{"compound": "ordered Al0.8In1.2S3", "space_group": "R3", "system": "In self-interstitial", "method": "ML-DD-RSH-CAM", "remark": "further charges may be stable", "charge-state transition level (0/+) referenced to the VBM [eV]": 2.85}
{"compound": "Hf3NiS6", "space_group": "Pnma", "system": "S vacancy", "method": "ML-DD-RSH-CAM", "remark": "further charges may be stable", "charge-state transition level (0/+) referenced to the VBM [eV]": 0.99}
{"compound": "AlSr3Sb3", "space_group": "Cmce", "system": "Al antisite on the Sb site", "method": "ML-r2SCAN+rVV10 with HSE06 band edges", "remark": "further charges may be stable", "charge-state transition level (0/+) referenced to the VBM [eV]": 0.22}
{"compound": "Fe2TiSi", "space_group": "Fm-3m", "system": "interstitial H", "method": "ML-r2SCAN with HSE06 band edges", "remark": "further charges may be stable", "charge-state transition level (0/+) referenced to the VBM [eV]": 1.65}
{"compound": "Hg3Mg9S4O8", "space_group": "P-1", "system": "Mg self-interstitial", "method": "ML-HSE06", "remark": "further charges may be stable", "charge-state transition level (0/+) referenced to the VBM [eV]": 2.14}
{"compound": "Ba2BiInSe5", "space_group": "Cmc21", "system": "Pb on Bi's site", "method": "ML-r2SCAN+rVV10 with HSE06 band edges", "remark": "further charges may be stable", "charge-state transition level (0/+) referenced to the VBM [eV]": 0.38}
{"compound": "WOF3", "space_group": "P212121", "system": "interstitial F", "method": "ML-r2SCAN with HSE06 band edges", "remark": "further charges may be stable", "charge-state transition level (0/+) referenced to the VBM [eV]": 0.83}
{"compound": "Cd2HgO3", "space_group": "R-3m", "system": "substitutional F on the O site", "method": "ML-HSE06", "remark": "further charges may be stable", "charge-state transition level (0/+) referenced to the VBM [eV]": 1.31}
{"compound": "barium carbonate (BaCO3)", "space_group": "Pnma", "system": "substitutional N on the O site", "method": "ML-r2SCAN with HSE06 band edges", "remark": "further charges may be stable", "charge-state transition level (0/+) referenced to the VBM [eV]": 0.62}
{"compound": "ordered Al0.5Ga1.5O3", "space_group": "P-1", "system": "Ga antisite on the Al site", "method": "ML-DD-RSH-CAM", "remark": "further charges may be stable", "charge-state transition level (0/+) referenced to the VBM [eV]": 1.46}
{"compound": "Y3Al5O12", "space_group": "Ia-3d", "system": "Sc on Y's site", "method": "ML-r2SCAN with HSE06 band edges", "remark": "further charges may be stable", "charge-state transition level (0/+) referenced to the VBM [eV]": 0.85}
{"compound": "δ-strontium metasilicate", "system": "substitutional N on the O site", "method": "ML-r2SCAN with HSE06 band edges", "remark": "further charges may be stable", "charge-state transition level (0/+) referenced to the VBM [eV]": 0.92}
{"compound": "scandia (Sc2O3)", "space_group": "C2/m", "system": "substitutional Zn on the Sc site", "method": "ML-r2SCAN with HSE06 band edges", "remark": "further charges may be stable", "charge-state transition level (0/+) referenced to the VBM [eV]": 0.62}
{"compound": "Sr3Ge6B5P7", "space_group": "P1", "system": "B antisite on the P site", "method": "ML-HSE06", "remark": "further charges may be stable", "charge-state transition level (0/+) referenced to the VBM [eV]": 0.05}
{"compound": "Sr6TeO5", "space_group": "C2/m", "system": "Te vacancy", "method": "ML-DD-RSH-CAM", "remark": "further charges may be stable", "charge-state transition level (0/+) referenced to the VBM [eV]": 3.28}
{"compound": "Hg2SiO4", "space_group": "Fddd", "system": "N on O's site", "method": "ML-r2SCAN+rVV10 with HSE06 band edges", "remark": "further charges may be stable", "charge-state transition level (0/+) referenced to the VBM [eV]": 0.66}